The numbers that follow are not calculations or measurements: all are machine-learned estimates of what the specified method would give. Some random noise has been added.

For the TiAl(101)-on-CrB-structured TaB(111) interface carrying N at 12.3 atoms per nm² (remark: this method has passed no lab check, and failed one on pairs that react), we find the estimated r2SCAN+rVV10 relaxed work of adhesion to be about 2.6 J m-2.
The estimated HSE06 hybrid DFT number for the binding energy (neutral pair relative to its separate neutral parts, positive if bound) of the nearest-neighbour configuration of an adsorbed Pt atom and an adsorbed H atom in single-layer WSe2 is 1.8 eV.
System: one Sb atom in place of a host Si atom at the RhSi/SiGe(001) interface (remark: an idealized interface); functional: estimated r2SCAN meta-GGA; best-site segregation energy (interface minus semiconductor interior): -1.0 eV.
The estimated r2SCAN+rVV10 functional places the separation energy per unit area (after relaxation, impurity kept on the side that minimizes the energy) for the Ce(001)/C40-structured TaSi2(10-11) interface after the addition of 1.30 ML of Al (remark: this method has passed no lab check, and failed one on pairs that react) at 3.0 J m-2.
Applied to an interface holding 7.7 atoms of S per square nanometre between V(110) and spinel-structured MgAl2O4(001) (remark: this method failed a lab check: a work of adhesion's change between two substrates), estimated r2SCAN+rVV10 gives the relaxed separation work (lower of the values for leaving the impurity on the film or on the substrate) as 0.4 J m-2.
